{"compound": "In0.4375Al0.5625As0.5625P0.4375/InP on InP(110)", "method": "ML-HSE06 + SOC", "remark": "this method failed a lab check", "barrier height for holes going from In0.4375Al0.5625As0.5625P0.4375 to InP [eV]": 0.07}
{"compound": "junction between In0.25Ga0.75As and In0.5Al0.5P, coherently strained to (001)-oriented AlP0.3125Sb0.6875", "method": "ML-HSE06 + SOC", "remark": "this method failed a lab check", "barrier height for holes going from In0.25Ga0.75As to In0.5Al0.5P [eV]": 0.62}
{"compound": "junction between InAs0.1875P0.8125 and InP, coherently strained to (001)-oriented InAs0.25P0.75", "method": "ML-HSE06 + SOC", "remark": "this method failed a lab check", "barrier height for holes going from InAs0.1875P0.8125 to InP [eV]": 0.08}
{"compound": "junction between In0.25Al0.75P and Al0.3125Ga0.6875As, coherently strained to (001)-oriented GaAs", "method": "ML-HSE06 + SOC", "remark": "this method failed a lab check", "barrier height for holes going from In0.25Al0.75P to Al0.3125Ga0.6875As [eV]": -0.67}
{"compound": "GaAs/Zn0.5625Cd0.4375S0.8125Te0.1875 on InP(001)", "method": "ML-HSE06 + SOC", "remark": "this method failed a lab check", "barrier height for holes going from GaAs to Zn0.5625Cd0.4375S0.8125Te0.1875 [eV]": 0.88}
{"compound": "junction between Al0.5625Ga0.4375As0.9375P0.0625 and AlAs, coherently strained to (001)-oriented GaAs", "method": "ML-HSE06 + SOC", "remark": "this method failed a lab check", "barrier height for holes going from Al0.5625Ga0.4375As0.9375P0.0625 to AlAs [eV]": 0.24}
{"compound": "junction between AlAs0.5N0.25Sb0.25 and In0.1875Ga0.8125As0.25P0.75, coherently strained to (001)-oriented InAs", "method": "ML-HSE06 + SOC", "remark": "this method failed a lab check", "barrier height for holes going from AlAs0.5N0.25Sb0.25 to In0.1875Ga0.8125As0.25P0.75 [eV]": -0.18}
{"compound": "junction between Si and Si0.96875Ge0.03125, coherently strained to (001)-oriented GaAs", "method": "ML-HSE06 + SOC", "remark": "this method failed a lab check", "barrier height for holes going from Si to Si0.96875Ge0.03125 [eV]": -0.02}
{"compound": "junction between In0.1875Ga0.8125Sb and In0.6875Al0.3125P0.5Sb0.5, coherently strained to (001)-oriented InP", "method": "ML-HSE06 + SOC", "remark": "this method failed a lab check", "barrier height for holes going from In0.1875Ga0.8125Sb to In0.6875Al0.3125P0.5Sb0.5 [eV]": 0.66}
{"compound": "junction between Si and Hg0.3125Zn0.6875S0.875Se0.125, coherently strained to (001)-oriented Si", "method": "ML-HSE06 + SOC", "remark": "this method failed a lab check", "barrier height for holes going from Si to Hg0.3125Zn0.6875S0.875Se0.125 [eV]": 0.64}
{"compound": "junction between GaAs0.6875Sb0.3125 and GaAs0.5625Sb0.4375, coherently strained to (001)-oriented InP", "method": "ML-HSE06 + SOC", "remark": "this method failed a lab check", "barrier height for holes going from GaAs0.6875Sb0.3125 to GaAs0.5625Sb0.4375 [eV]": -0.01}
{"compound": "junction between Zn0.5625Cd0.4375Se and Zn0.75Mg0.25S0.4375Te0.5625, coherently strained to (001)-oriented InP", "method": "ML-HSE06 + SOC", "remark": "this method failed a lab check", "barrier height for holes going from Zn0.5625Cd0.4375Se to Zn0.75Mg0.25S0.4375Te0.5625 [eV]": -0.39}
{"compound": "junction between In0.625Al0.375As and In0.8125Ga0.1875As, coherently strained to (001)-oriented GaSb", "method": "ML-HSE06 + SOC", "remark": "this method failed a lab check", "barrier height for holes going from In0.625Al0.375As to In0.8125Ga0.1875As [eV]": -0.13}
{"compound": "InAs0.375P0.625/In0.25Al0.75As on Si(001)", "method": "ML-HSE06 + SOC", "remark": "this method failed a lab check", "barrier height for holes going from InAs0.375P0.625 to In0.25Al0.75As [eV]": 0.28}
{"compound": "junction between AlP and In0.625Al0.375As, coherently strained to (110)-oriented Hg0.5Mg0.5S", "method": "ML-HSE06 + SOC", "remark": "this method failed a lab check", "barrier height for holes going from AlP to In0.625Al0.375As [eV]": -0.73}
{"compound": "junction between Al0.25Ga0.75As0.5P0.5 and Al0.875Ga0.125As, coherently strained to (001)-oriented GaAs", "method": "ML-HSE06 + SOC", "remark": "this method failed a lab check", "barrier height for holes going from Al0.25Ga0.75As0.5P0.5 to Al0.875Ga0.125As [eV]": 0.21}
{"compound": "junction between In0.1875Ga0.8125As0.3125Sb0.6875 and MgS0.1875Se0.75Te0.0625, coherently strained to (110)-oriented InSb", "method": "ML-HSE06 + SOC", "remark": "this method failed a lab check", "barrier height for holes going from In0.1875Ga0.8125As0.3125Sb0.6875 to MgS0.1875Se0.75Te0.0625 [eV]": 1.77}
{"compound": "junction between Al0.9375Ga0.0625As0.5625P0.4375 and In0.5Ga0.5As0.875P0.125, coherently strained to (001)-oriented In0.75Al0.25P", "method": "ML-HSE06 + SOC", "remark": "this method failed a lab check", "barrier height for holes going from Al0.9375Ga0.0625As0.5625P0.4375 to In0.5Ga0.5As0.875P0.125 [eV]": -0.55}
{"compound": "junction between In0.4375Ga0.5625As and In0.625Al0.375As, coherently strained to (001)-oriented GaSb", "method": "ML-HSE06 + SOC", "remark": "this method failed a lab check", "barrier height for holes going from In0.4375Ga0.5625As to In0.625Al0.375As [eV]": 0.26}
{"compound": "junction between Si0.03125Ge0.96875 and Si0.9375Sn0.0625, coherently strained to (001)-oriented Si0.75Ge0.25", "method": "ML-HSE06 + SOC", "remark": "this method failed a lab check", "barrier height for holes going from Si0.03125Ge0.96875 to Si0.9375Sn0.0625 [eV]": 0.76}
{"compound": "junction between GaAs and Si0.75Ge0.25, coherently strained to (001)-oriented In0.375Ga0.625P", "method": "ML-HSE06 + SOC", "remark": "this method failed a lab check", "barrier height for holes going from GaAs to Si0.75Ge0.25 [eV]": 0.04}
{"compound": "In0.3125Ga0.6875As0.875Sb0.125/Ge on GaAs(001)", "method": "ML-HSE06 + SOC", "remark": "this method failed a lab check", "barrier height for holes going from In0.3125Ga0.6875As0.875Sb0.125 to Ge [eV]": -0.21}
{"compound": "junction between Cd0.875Mg0.125S and AlAs, coherently strained to (110)-oriented Al0.4375Ga0.5625As0.625Sb0.375", "method": "ML-HSE06 + SOC", "remark": "this method failed a lab check", "barrier height for holes going from Cd0.875Mg0.125S to AlAs [eV]": -1.24}
{"compound": "junction between In0.3125Ga0.6875As0.125Sb0.875 and AlAs0.625P0.375, coherently strained to (001)-oriented AlP", "method": "ML-HSE06 + SOC", "remark": "this method failed a lab check", "barrier height for holes going from In0.3125Ga0.6875As0.125Sb0.875 to AlAs0.625P0.375 [eV]": 1.98}
{"compound": "junction between Hg0.4375Zn0.5625S0.5Se0.5 and CdS, coherently strained to (001)-oriented Zn0.0625Cd0.9375S", "method": "ML-HSE06 + SOC", "remark": "this method failed a lab check", "barrier height for holes going from Hg0.4375Zn0.5625S0.5Se0.5 to CdS [eV]": 0.61}
{"compound": "Al0.0625Ga0.9375As0.125Sb0.875/In0.875Al0.125As0.5625Sb0.4375 on In0.125Al0.875Sb(001)", "method": "ML-HSE06 + SOC", "remark": "this method failed a lab check", "barrier height for holes going from Al0.0625Ga0.9375As0.125Sb0.875 to In0.875Al0.125As0.5625Sb0.4375 [eV]": 0.31}
{"compound": "Al0.4375Ga0.5625Sb/In0.9375Ga0.0625As on InP(001)", "method": "ML-HSE06 + SOC", "remark": "this method failed a lab check", "barrier height for holes going from Al0.4375Ga0.5625Sb to In0.9375Ga0.0625As [eV]": 0.56}
{"compound": "junction between In0.125Ga0.875As0.5625P0.4375 and In0.5625Ga0.4375P, coherently strained to (110)-oriented ZnTe", "method": "ML-HSE06 + SOC", "remark": "this method failed a lab check", "barrier height for holes going from In0.125Ga0.875As0.5625P0.4375 to In0.5625Ga0.4375P [eV]": 0.28}
{"compound": "junction between In0.0625Ga0.9375As0.6875P0.3125 and In0.375Ga0.625P, coherently strained to (110)-oriented In0.5625Ga0.4375As", "method": "ML-HSE06 + SOC", "remark": "this method failed a lab check", "barrier height for holes going from In0.0625Ga0.9375As0.6875P0.3125 to In0.375Ga0.625P [eV]": 0.29}
{"compound": "junction between Si0.46875Ge0.5Sn0.03125 and In0.5Ga0.5P, coherently strained to (110)-oriented Ge", "method": "ML-HSE06 + SOC", "remark": "this method failed a lab check", "barrier height for holes going from Si0.46875Ge0.5Sn0.03125 to In0.5Ga0.5P [eV]": 0.70}
{"compound": "In0.875Ga0.125As/Al0.75Ga0.25As on In0.375Al0.625As(001)", "method": "ML-HSE06 + SOC", "remark": "this method failed a lab check", "barrier height for holes going from In0.875Ga0.125As to Al0.75Ga0.25As [eV]": 0.46}
{"compound": "junction between Zn0.8125Cd0.1875S0.4375Se0.5625 and GaAs0.875Sb0.125, coherently strained to (001)-oriented GaAs0.5625Sb0.4375", "method": "ML-HSE06 + SOC", "remark": "this method failed a lab check", "barrier height for holes going from Zn0.8125Cd0.1875S0.4375Se0.5625 to GaAs0.875Sb0.125 [eV]": -1.17}